Machine-learning estimates, not calculations

crystal & symmetry & system & theory & remark & result \\
\hline
α-stannous oxide & P4/nmm & Ag–K defect pair (Ag_Sn–K_Sn) & estimated HSE06 hybrid DFT & shallow levels aren't counted & (-/2-) charge transition level above the VBM 0.45 eV \\
tetragonal STO & I4/mcm & Fe–Na defect pair (Fe_Ti–Na_i) & surrogate HSE06 hybrid DFT & shallow levels aren't counted & (2+/+) charge transition level above the VBM 0.75 eV \\
hafnia & Pca2_1 & Lu–Y defect pair (Lu_Hf–Y_Hf) & estimated HSE06 hybrid DFT & shallow levels aren't counted & (2+/+) charge transition level above the VBM 0.39 eV \\
diamond cubic Si & Fd-3m & interstitial Mn next to interstitial Ni & ML-predicted HSE06 hybrid DFT & shallow levels aren't counted & (2+/+) charge transition level above the VBM 0.3 eV \\
ZrSiO4 & I41/amd & Ag on Si's site next to Na on Si's site & estimated HSE06 hybrid DFT & shallow levels aren't counted & (0/-) charge transition level above the VBM 1.55 eV \\
monoclinic zirconium dioxide & - & Ag–Cl defect pair (Ag_Zr–Cl_O) & ML-HSE06 hybrid DFT & shallow levels aren't counted & (0/-) charge transition level above the VBM 1.66 eV \\
ordered Hf0.5Zr0.5O2 & Pc & vacancy–vacancy defect pair (Vac_Hf–Vac_Hf), atomically ordered alloy & ML-HSE06 hybrid DFT & shallow levels aren't counted & (-/2-) charge transition level above the VBM 1.6 eV \\
B1 magnesia & - & Ga–Mn defect pair (Ga_Mg–Mn_Mg) & ML-predicted HSE06 hybrid DFT & shallow levels aren't counted & (-/2-) charge transition level above the VBM 6.19 eV \\
anatase TiO2 & I41/amd & Ca on Ti's site next to Sr on Ti's site & ML-estimated HSE06 hybrid DFT & shallow levels aren't counted & (+/0) charge transition level above the VBM 0.83 eV \\
sapphire (aluminum oxide) & - & Sn–O defect pair (Sn_Al–O_i) & surrogate HSE06 hybrid DFT & shallow levels aren't counted & (2+/+) charge transition level above the VBM 0.89 eV \\
cubic Y2O3 & Ia-3 & Sc on Y's site next to interstitial Co & surrogate HSE06 hybrid DFT & shallow levels aren't counted & (3+/2+) charge transition level above the VBM 0.99 eV \\
rhombohedral LaAlO3 & R-3c & Nb on Al's site next to interstitial K & ML-predicted HSE06 hybrid DFT & shallow levels aren't counted & (2+/+) charge transition level above the VBM 4.16 eV \\
bixbyite In2O3 & Ia-3 & Ca on In's site next to interstitial Li & ML-predicted HSE06 hybrid DFT & shallow levels aren't counted & (+/0) charge transition level above the VBM 0.32 eV \\
hexagonal lanthana & P-3m1 & Sn–Sr defect pair (Sn_La–Sr_La) & ML-estimated HSE06 hybrid DFT & shallow levels aren't counted & (0/2-) charge transition level above the VBM 3.72 eV \\
rutile SnO2 & P42/mnm & Zn on Sn's site next to interstitial Na & ML-predicted HSE06 hybrid DFT & shallow levels aren't counted & (+/0) charge transition level above the VBM 0.53 eV \\
Cu2O & Pn-3m & F on O's site next to Na on Cu's site & ML-HSE06 hybrid DFT & shallow levels aren't counted & (0/-) charge transition level above the VBM 1.07 eV \\
zinc blende gallium(III) arsenide & - & Zr–vacancy defect pair (Zr_Ga–Vac_Ga) & surrogate HSE06 hybrid DFT & shallow levels aren't counted & (0/-) charge transition level above the VBM 0.2 eV \\
wurtzite AlN & P63mc & S on N's site next to interstitial O & surrogate HSE06 hybrid DFT & shallow levels aren't counted & (+/-) charge transition level above the VBM 2.49 eV \\
monoclinic gallium(III) oxide & - & Mo–Ta defect pair (Mo_Ga–Ta_Ga) & surrogate HSE06 hybrid DFT & shallow levels aren't counted & (+/0) charge transition level above the VBM 3.89 eV \\
h-BN & P63/mmc & As on B's site next to N on B's site & estimated HSE06 hybrid DFT & shallow levels aren't counted & (-/2-) charge transition level above the VBM 5.35 eV \\
zinc blende cadmium telluride & F-43m & Sr dopant on a Cd site paired with a vanadium interstitial defect & estimated HSE06 hybrid DFT & shallow levels aren't counted & (+/0) charge transition level above the VBM 1.51 eV \\
IGZO & P2/m & Fe–O defect pair (Fe_Ga–O_i), atomically ordered alloy & ML-HSE06 hybrid DFT & shallow levels aren't counted & (-/2-) charge transition level above the VBM 2.82 eV \\
zinc blende indium(III) phosphide & - & Li dopant on an In site paired with a vanadium interstitial defect & ML-estimated HSE06 hybrid DFT & shallow levels aren't counted & (+/0) charge transition level above the VBM 1.17 eV \\
zinc blende silicon carbide & - & As–K defect pair (As_C–K_C) & ML-predicted HSE06 hybrid DFT & shallow levels aren't counted & (4+/3+) charge transition level above the VBM 0.16 eV \\
alpha-gallium(III) nitride & - & Si–Ti defect pair (Si_N–Ti_Ga) & surrogate HSE06 hybrid DFT & shallow levels aren't counted & (4+/2+) charge transition level above the VBM 0.04 eV \\
cubic cerium dioxide & - & As–As defect pair (As_Ce–As_Ce) & ML-HSE06 hybrid DFT & shallow levels aren't counted & (3+/2+) charge transition level above the VBM 0.38 eV \\
molybdenite (molybdenum disulphide) & P6_3/mmc & Zn dopant on a Mo site paired with a vanadium interstitial defect & surrogate HSE06 hybrid DFT & shallow levels aren't counted & (+/0) charge transition level above the VBM 0.11 eV \\
zinc-blende GaP & F-43m & Ca on Ga's site next to Cd on Ga's site & estimated HSE06 hybrid DFT & shallow levels aren't counted & (0/-) charge transition level above the VBM 0.11 eV \\
quartz (silicon dioxide) & P3_221 & As–N defect pair (As_O–N_O) & ML-HSE06 hybrid DFT & shallow levels aren't counted & (0/-) charge transition level above the VBM 5.18 eV \\
2H-WS2 & P63/mmc & Mo on W's site next to Si on W's site & surrogate HSE06 hybrid DFT & shallow levels aren't counted & (0/-) charge transition level above the VBM 0.3 eV \\
C & Fd-3m & N on C's site next to Si on C's site & estimated HSE06 hybrid DFT & shallow levels aren't counted & (0/-) charge transition level above the VBM 4.3 eV \\
zinc blende Si0.5Ge0.5 & F-43m & Ge–P defect pair (Ge_Si–P_Ge), atomically ordered alloy & ML-predicted HSE06 hybrid DFT & shallow levels aren't counted & (0/-) charge transition level above the VBM 1.03 eV \\